Compound & Symmetry & Method & Remark & Result \\
\hline
Ba$_{x}$Sr$_{1-x}$TiO$_{3}$ (x = 0.5)/LaGaO$_{3}$ heterojunction, coherently strained to (001)-oriented SrSnO$_{3}$ & - & an ML model of a dielectric-dependent hybrid+SOC & this method failed a lab check & valence band offset ΔE$_{v}$ (positive if lower in LaGaO$_{3}$) 0.37 eV \\
β-Al$_{x}$In$_{1-x}$GaO$_{3}$ (x = 0.5)/β-AlIn$_{x}$Ga$_{1-x}$O$_{3}$ (x = 0.5) heterojunction, coherently strained to (001)-oriented β-Al$_{0.25}$Ga$_{1.75}$O$_{3}$ & - & an ML model of a dielectric-dependent hybrid+SOC & this method failed a lab check & valence band offset ΔE$_{v}$ (positive if lower in β-AlIn$_{0.5}$Ga$_{0.5}$O$_{3}$) 0.19 eV \\
Ge$_{3}$BPt$_{6}$ & Cm, #8 & ML-DFT-r2SCAN & - & plasma frequency ω$_{p}$ 3.48 eV \\
CuSr$_{2}$LiP$_{2}$ & P$\bar{6}$m2, #187 & ML-r2SCAN, quasi-harmonic to first order & - & direction-averaged linear expansion coefficient α$_{L}$(300 K) computed with the r2SCAN functional 15.2 ppm/K \\
Sn/Si0.53125Ge0.46875 on GaAs(110) & - & ML-HSE06+SOC & this method failed a lab check & conduction band offset ΔE$_{c}$ (positive if lower in Sn) 0.13 eV \\
HfSnF$_{6}$·5H$_{2}$O & C2, #5 & ML-r2SCAN+U+rVV10 & - & estimated band-gap energy 5.33 eV \\
BaCaAc2Si2O9 & P212121 & ML-DFT-r2SCAN & - & formation energy from the elements -3.46 eV/atom \\
a-Mg$_{0.53}$Al$_{0.38}$Ta$_{0.09}$O$_{1.33}$ & - & an ML model of a learned potential & - & ρ 3.71 g cm⁻³ \\
vacancy-ordered double perovskite Cs$_{2}$ZrCl$_{6}$(100)/orthorhombic PtF$_{4}$(110) & - & ML-r2SCAN+rVV10 with HSE06 band edges & - & valence band offset ΔE$_{v}$ (positive if lower in PtF$_{4}$) 1.31 eV \\
Pu$_{7}$CdSi$_{8}$Te$_{24}$ & P1, #1 & ML-r2SCAN+rVV10 & - & compression modulus 26.3 GPa \\
YVO$_{4}$(100) (zircon structure)/Al(001) interface & - & ML-r2SCAN+rVV10 with HSE06 band edges & - & barrier height Φ$_{Bn}$ 0.25 eV \\
SiO$_{2}$/HfO$_{2}$ (amorphous, oxide dipole layer with Th/Pr = 75/25) & - & ML-DFT-r2SCAN & a learned potential made the glass; this method failed a lab check; the HfO2 is largely crystalline & ΔV$_{th}$ -0.441 V \\